Machine-learning estimates, not calculations

crystal & theory & remark & work of separation [J/m²] \\
\hline
film of RuAl(100) on ZnGeP$_2$(110) & surrogate r²SCAN+rVV10 & this method failed a lab check: work of separation & 4.52 \\